# Surrogate-model predictions for possibly hypothetical materials (not first-principles results)

CuAuMgHgS$_{4}$ (#59) was studied in ML-r2SCAN meta-GGA, where its heat of formation equals -0.49 eV/atom.

K$_{3}$AuO$_{2}$ (#136) was studied in ML-r2SCAN meta-GGA (remark: without LO-TO splitting), where its highest optical phonon frequency at Γ equals 589 1/cm.

Y15Mn2CuB5 (Cmmm) was studied in ML-DFT (PBEsol), where its intrinsic resistivity at 300 K equals 195 μΩ cm.

MgZn3S4 (R3c) was studied in ML-HSE06 hybrid DFT, where its optical dielectric constant equals 4.78.

Ga$_{7}$Ir$_{9}$S$_{24}$ (#12) was studied in ML-r2SCAN+rVV10, where its r2SCAN-BTE orientationally averaged lattice thermal conductivity at room temperature in the isotopically pure limit equals 16.9 W m⁻¹ K⁻¹.

yttrium sulfide (Y$_{2}$S$_{3}$) (#61) was studied in ML-r2SCAN meta-GGA, where its clamped-ion permittivity ε$_{∞}$ computed with the r2SCAN functional equals 6.59.

Fe$_{72}$B$_{18}$P$_{10}$ metallic glass was studied in ML-r2SCAN meta-GGA (remark: a learned potential made the glass), where its energy of formation ΔE$_{f}$ equals -0.06 eV/atom.

C49-TiSi2 on H-terminated diamond(110) was studied in ML-r2SCAN meta-GGA, where its specific interfacial energy equals 0.71 J/m^2.

Sc$_{18}$SnTe$_{28}$ (#146) was studied in ML-r2SCAN+rVV10, where its shear elastic modulus equals 22.1 GPa.

Within an ML model of the study of adsorption in HSE06+D4 (starting from r2SCAN+rVV10's structures), the Pd$_{8}$InAs$_{2}$(100) surface (#12) is found to have an energy of adsorption of sulfur from D4-corrected HSE06 of -1.19 eV.

RbW$_{2}$C$_{6}$O$_{12}$F$_{19}$ (#6) was studied in ML-r2SCAN+rVV10, where its hole effective mass m$_{p}$* equals 36 m0.

Within ML-r2SCAN meta-GGA, La$_{4}$YPt$_{5}$ (#123) is found to have a shear elastic modulus of 26.2 GPa.

the Li$_{2}$MgGe$_{2}$Te$_{4}$(21$\bar{3}$4) surface (#166) (from the bulk band edges) was studied in ML-HSE06 hybrid DFT, where its valence band maximum below the vacuum level equals 4.81 eV.

Within ML-r2SCAN+rVV10 with HSE06 band edges, the IrTe$_{2}$/1L-InSe junction (remark: this method failed a lab check) is found to have a Schottky barrier to the conduction band of 0.84 eV.

The (111) surface of Mg3FeNiO6 (Ibca) was studied in ML-r2SCAN+U+rVV10, where its valence band maximum below the vacuum level equals 5.13 eV.

Na$_{7}$La$_{8}$NS$_{14}$ (#8) (at 300 K) was studied in ML-r2SCAN meta-GGA, where its phonon thermal conductivity of the isotopically pure crystal equals 1.43 W m⁻¹ K⁻¹.

Within ML-HSE06 hybrid DFT, the BaCu$_{2}$HfS$_{4}$(010) surface (#23) (from the bulk band edges) is found to have a valence band maximum below the vacuum level of 5.67 eV.

bilayer WAg$_{2}$S$_{4}$ was studied in ML-r2SCAN+rVV10 (remark: this method failed a lab check), where its work of separation equals 0.235 J/m^2.

Sc$_{4}$Zn$_{5}$GaCu$_{3}$Os$_{2}$ (#9) was studied in ML-r2SCAN meta-GGA, where its shear elastic modulus equals 48.2 GPa.

monolayer BiOBr on Hf(0001) was studied in ML-r2SCAN+rVV10, where its unrelaxed W$_{sep}$ equals 1.02 J/m^2.

SiB$_{4}$As$_{3}$ (#121) was studied in ML-r2SCAN meta-GGA, where its bulk elastic modulus equals 140 GPa.

LiHfNSe (#166) was studied in ML-HSE06 hybrid DFT, where its estimated E$_{gap}$ equals 1.59 eV.

Within ML-r2SCAN meta-GGA, Hg$_{2}$GeS$_{4}$ (#121) is found to have a r2SCAN-BTE orientationally averaged lattice thermal conductivity at room temperature in the isotopically pure limit of 0.69 W m⁻¹ K⁻¹.

Within ML-r2SCAN+rVV10 with HSE06 band edges, a SrZrN$_{2}$(10$\bar{1}$4)/hexagonal CdS(10$\bar{1}$0) stack is found to have a valence band offset E$_{v}$(SrZrN$_{2}$) − E$_{v}$(CdS) of 1.16 eV.

Within ML-r2SCAN meta-GGA, K$_{4}$SmIr$_{3}$S$_{8}$ (#166) is found to have a hole effective mass m$_{p}$* of 1.32 m0.

A dilute Si solute in Ir (Fm-3m) was studied in ML-r2SCAN meta-GGA, where its solution enthalpy referenced to the pure solute element equals -0.43 eV.

a-ZnO-GeO$_{2}$-WO$_{3}$-Al$_{2}$O$_{3}$ (40.4 mol% GeO$_{2}$, 11.4 mol% WO$_{3}$ and 3.6 mol% Al$_{2}$O$_{3}$, balance ZnO) was studied in ML-r2SCAN with HSE06's shift (remark: a learned potential made the glass; this method failed a lab check), where its estimated band gap energy by the Tauc method equals 4.03 eV.

Within ML-r2SCAN meta-GGA, the Th$_{7}$Mo$_{2}$O$_{16}$(100) surface (#139) is found to have a valence band maximum below the vacuum level of 2.87 eV.

Within ML-r2SCAN+rVV10, monolayer WSSe (Se side down) on Tl(10-10) is found to have an unrelaxed W$_{sep}$ of 0.37 J/m^2.

Within ML-HSE06 hybrid DFT, KNi(N$_{2}$HCo$_{2}$)(SnN)$_{2}$ (#14) is found to have an estimated E$_{gap}$ of 1.25 eV.

Within ML-HSE06 hybrid DFT, As$_{12}$H$_{16}$B$_{2}$OS (#2) is found to have an estimated E$_{gap}$ of 2.71 eV.

a GeAsSe(001)/CuSbS$_{2}$(001) stack was studied in ML-r2SCAN+rVV10 with HSE06 band edges, where its valence band offset E$_{v}$(GeAsSe) − E$_{v}$(CuSbS$_{2}$) equals -0.53 eV.